Predictions of a model fitted to DFT for real and hypothetical materials:

We ran ML-r2SCAN meta-GGA on tetragonal As₂La₂MnO₂Zn in P4̄m2 (calculated at 300 K) and found that its thermal diffusivity of the lattice is 3.85 mm²/s.